ML-r2SCAN+U gives CeNi(InO3)2 [R-3] a distance to the next conduction band of its spin of 0.02 eV.